# Predictions of a model fitted to DFT

crystal, space group, method, energy of formation [eV/atom]
SiTaWSe₇, #26, ML-r2SCAN+rVV10, -0.6
Ca2MnSe3, Pnma, ML-r²SCAN, -1.8
BaGa4La4, P42/nmc, ML-r²SCAN, -0.6
AgAlMo₂O₈, #15, ML-r²SCAN, -2.1
Ba4SnNb3O12, Im-3m, ML-r²SCAN, -3.0
ordered NaHf₀.₅Zr₀.₅ON, #2, ML-r²SCAN, -2.2
Mg2NbB6, P6/mmm, ML-r²SCAN, -0.4
La₃Sc₄Al₃N₁₀, #14, ML-HSE06, -1.6